These calculated values have been blurred a little, so none is exact.

For crystalline Y on amorphous HfO2 (remark: a learned potential made the glass), the approximate r2SCAN meta-GGA unrelaxed work of separation is 4.01 J m-2.
For reference, the approximate r2SCAN+rVV10 unrelaxed work of separation W_sep for the 1T-TaSe2/single-layer PtSe2 junction is 0.33 J m-2.
For the CuZn(110)/single-layer HfS2 junction, the approximate r2SCAN+rVV10 unrelaxed work of separation W_sep is 0.68 J m-2.
At the approximate r2SCAN meta-GGA level, the unrelaxed work of separation for crystalline Nb3AlN4 deposited on amorphous HfO2, with 2 interfacial O atoms per nm² (remark: a learned potential made the glass) is about 3.6 J m-2.
Our approximate r2SCAN+rVV10 estimate of the unrelaxed work of separation W_sep for the Ag(100)/single-layer WSe2 junction is about 0.54 J m-2.
For CuRe deposited on amorphous SiO2 (remark: a learned potential made the glass), the unrelaxed work of separation expected from approximate r2SCAN meta-GGA is 0.2 J m-2.
This section concerns crystalline Ti3Au deposited on amorphous HfO2, with 4.5 interfacial O atoms per nm² (remark: a learned potential made the glass), whose unrelaxed work of separation in approximate r2SCAN meta-GGA is about 4.22 J m-2.
Approximate r2SCAN+rVV10 unrelaxed work of separation W_sep for monolayer h-BN on NbC(100): about 0.3 J m-2.
The table lists the approximate r2SCAN meta-GGA unrelaxed work of separation for Co deposited on amorphous ZrO2 (remark: a learned potential made the glass) as about 2.16 J m-2.
The unrelaxed work of separation W_sep that approximate r2SCAN+rVV10 assigns to the Pb(100)/single-layer BiOI junction is about 0.40 J m-2.
